| Formula | Symmetry | Theory | Ideal solar conversion efficiency of a 0.5 micron thick PV cell without phonon-assisted absorption [%] |
|---|---|---|---|
| tetragonal Rb2UOCl5 | I4mm, #107 | ML-r²SCAN+rVV10 shifted to the HSE06 gap | 0 |
| rhombohedral Ra2CaAc2BiRh2O16 | R3, #146 | ML-r²SCAN+U shifted to the HSE06 gap | 29 |
| YPtAuF9 | I-4m2 | ML-r²SCAN shifted to the HSE06 gap | 6 |
| orthorhombic BaSm2ZnO5 | Pnma, #62 | ML-r²SCAN shifted to the HSE06 gap | 0 |
| SrGa4Sb2O12 | I4/m | ML-r²SCAN shifted to the HSE06 gap | 0 |
| monoclinic Cu2Pd(P2O7)2 | P2_1/c, #14 | ML-r²SCAN+U shifted to the HSE06 gap | 3 |
| monoclinic Pr6H14Cl8O2 | C2/c, #15 | ML-r²SCAN+rVV10 shifted to the HSE06 gap | 0 |
| orthorhombic LiH2S3 | Cmce, #64 | ML-r²SCAN shifted to the HSE06 gap | 2 |
| monoclinic KPt2S4 | P2/m, #10 | ML-r²SCAN shifted to the HSE06 gap | 19 |
| orthorhombic KEuGeS4 | Pnma, #62 | ML-r²SCAN+rVV10 shifted to the HSE06 gap | 27 |
| trigonal Ac2OPF | P3m1, #156 | ML-r²SCAN shifted to the HSE06 gap | 16 |
| orthorhombic K3Mg2Cu3O17 | Pmm2, #25 | ML-r²SCAN+U shifted to the HSE06 gap | 13 |